Calculated results with some random noise added

Calculations on the In_Hf substitutional defect with the Ti_Hf substitutional defect as its nearest neighbour in m-HfO2 with approximate HSE06 yield a 0/-1 thermodynamic level (from VBM) of 0.38 eV.